Mo3P/InAs(110) interface | ML-r2SCAN | interfacial energy γ 1.21 J/m2
LaCu2/InAlP2(001) interface | ML-r2SCAN | interfacial energy γ -1.40 J/m2
ZrGa on Cd2SeTe(001) | ML-r2SCAN | interfacial energy γ -0.23 J/m2
Mg5Ga2/Si(111) interface, with interfacial Au | ML-r2SCAN | interfacial energy γ 0.34 J/m2
Hf3Rh5/Cd2SeTe(001) interface | ML-r2SCAN | interfacial energy γ 0.77 J/m2
Re3B/GaN(0001) interface | ML-r2SCAN | interfacial energy γ 2.75 J/m2
MoIr3/AlN(10-10) interface | ML-r2SCAN | interfacial energy γ 2.90 J/m2
ScPt on GaP(110) | ML-r2SCAN | interfacial energy γ 0.32 J/m2
YRh5/CdS(0001) interface | ML-r2SCAN | interfacial energy γ -0.72 J/m2
NiAl on BAs(001) | ML-r2SCAN | interfacial energy γ 1.41 J/m2
PdGa5 on GaN(10-10) | ML-r2SCAN | interfacial energy γ 0.97 J/m2
TiIr3 on Si(110), with segregated Y | ML-r2SCAN | interfacial energy γ -0.73 J/m2